Values estimated by a neural network for known or invented materials.

Formula & Symmetry & Case & Functional & Migration barrier [eV] \\
\hline
La2MgSiO6 & R-3 & Mg migration by the interstitial mechanism, charge: 2, path: the easiest & ML-HSE06 on a learned potential's paths & 0.25 \\
monoclinic S$_{10}$Sn$_3$Te$_2$ & Cm & interstitial Sn (Sn$_{i}$) diffusion, ion charge: 1, path: the easiest & ML-r²SCAN on a learned potential's paths & 0.88 \\
KC6O3BrH2Cl2 & P-1 & K migration by the interstitial mechanism, charge: 1, path: the easiest & ML-r²SCAN+rVV10 on a learned potential's paths & 0.48 \\
rhombohedral Mg$_2$S$_8$Ti$_3$V & R$\bar{3}$m & interstitial S (S$_{i}$) diffusion, path: the easiest & ML-r²SCAN on a learned potential's paths & 0.31 \\
triclinic CCuPd & P$\bar{1}$ & Cu vacancy hopping, path: the easiest & ML-r²SCAN on a learned potential's paths & 0.67 \\
rhombohedral CoS$_2$Zn & R3m & interstitial S (S$_{i}$) diffusion, path: the easiest & ML-HSE06 on a learned potential's paths & 0.56 \\
cubic GeZr$_3$ & Pm$\bar{3}$n & Zr vacancy hopping, path: the easiest & ML-r²SCAN on a learned potential's paths & 0.47 \\
rhombohedral bismuth sesquioxide & R$\bar{3}$m & interstitial O (O$_{i}$) diffusion, path: the easiest & ML-r²SCAN+rVV10 on a learned potential's paths & 1.10 \\